Estimated by a model fitted to DFT

formula & functional & remark & work of separation [J/m2] \\
\hline
W$_{2}$B(001) [I4/mcm] on a BiI$_{3}$(0001) [R$\bar{3}$] substrate & ML-estimated r²SCAN+rVV10 & this method failed a lab check: work of separation & 1.2 \\
NiGe(101) [Pnma] on a LaOF(101) [P4/nmm] substrate & ML-estimated r²SCAN+rVV10 & this method failed a lab check: work of separation & 1.03 \\
Hf$_{5}$Al$_{3}$N(0001) [P6$_{3}$/mcm] on an AlAs(111)A [F$\bar{4}$3m] substrate & ML-estimated r²SCAN+rVV10 & this method failed a lab check: work of separation & 2.75 \\
ZrSi(001) [Cmcm] on a MoP$_{2}$(010) [Cmc2$_{1}$] substrate & ML-estimated r²SCAN+rVV10 & - & 2.17 \\
Ti$_{3}$InN(111) [Pm$\bar{3}$m] on a CrCl$_{3}$(0001) [R$\bar{3}$] substrate & ML-estimated r²SCAN+rVV10 & this method failed a lab check: work of separation & 0.65 \\
Co$_{2}$AlSi$_{2}$(0001) [P$\bar{3}$m1] on a Mg$_{3}$Sb$_{2}$(0001) [P$\bar{3}$m1] substrate & ML-estimated r²SCAN+rVV10 & this method failed a lab check: work of separation & 1.3 \\
MgV$_{2}$O$_{6}$(001) [C2/m] on a BiVO$_{4}$(11$\bar{1}$) [C2/c] substrate & ML-estimated r²SCAN+rVV10 & - & 0.73 \\
Sr(111) on SiO2(001) (α-cristobalite structure) & ML-estimated r²SCAN+rVV10 & this method failed a lab check: a work of adhesion's change between two substrates & 2.63 \\
Ni(001) on Sc-ended ScB$_{2}$(0001) (aluminium diboride type) & ML-estimated r²SCAN+rVV10 & this method has passed no lab check, and failed one on pairs that react & 4.49 \\
I4/mcm BaTe2(112) on Fd-3m ZnAl2S4(110) & ML-estimated r²SCAN+rVV10 & - & 0.55 \\
LaAlO$_{3}$(11$\bar{2}$0) [R$\bar{3}$c] on a Ca$_{2}$Al$_{2}$O$_{5}$(010) [Ima2] substrate & ML-estimated r²SCAN+rVV10 & - & 3.36 \\
Pnma BaCeO3(010) on F-43m AlSb(110) & ML-estimated r²SCAN+rVV10 & - & 0.9 \\
Ti$_{5}$Te$_{4}$(100) [I4/m] on a NdMg$_{2}$(110) [Fd$\bar{3}$m] substrate & ML-estimated r²SCAN+rVV10 & - & 1.14 \\
Fm-3m Co(100) on Pm-3m FeNi3(111) & ML-estimated r²SCAN+rVV10 & - & 4.61 \\
SrS(100) [Fm$\bar{3}$m] on a MnTiO$_{3}$(0001) [R$\bar{3}$] substrate & ML-estimated r²SCAN+rVV10 & - & 1.02 \\
PtSi(101) [Pnma] on a Mg$_{3}$BN$_{3}$(10$\bar{1}$0) [P6$_{3}$/mmc] substrate & ML-estimated r²SCAN+rVV10 & this method failed a lab check: work of separation & 1.73 \\
Zr$_{5}$Al$_{3}$C(10$\bar{1}$0) [P6$_{3}$/mcm] on a Rb$_{2}$Se(110) [Fm$\bar{3}$m] substrate & ML-estimated r²SCAN+rVV10 & this method failed a lab check: work of separation & 0.95 \\
Cmcm Zr3AlN(021) on P213 PtAl(100) & ML-estimated r²SCAN+rVV10 & - & 3.47 \\
Fm-3m Yb(110) on Cmcm Ta3N5(001) & ML-estimated r²SCAN+rVV10 & this method failed a lab check: work of separation & 2.58 \\
Ir(111) [Fm$\bar{3}$m] on a Ni$_{2}$Si(001) [Pnma] substrate & ML-estimated r²SCAN+rVV10 & - & 4.9 \\
Fm-3m Cu(100) on Fd-3m Lu2Ti2O7(100) & ML-estimated r²SCAN+rVV10 & this method failed a lab check: work of separation & 0.92 \\
CoB(110) [Pnma] on a TiAl$_{3}$(001) [I4/mmm] substrate & ML-estimated r²SCAN+rVV10 & - & 4.41 \\
BaAg$_{5}$(10$\bar{1}$0) [P6/mmm] on a Ni(111) [Fm$\bar{3}$m] substrate & ML-estimated r²SCAN+rVV10 & - & 2.33 \\
PrCd(100) [Pm$\bar{3}$m] on a SrZrO$_{3}$(100) [Pm$\bar{3}$m] substrate & ML-estimated r²SCAN+rVV10 & this method failed a lab check: work of separation & 1.64 \\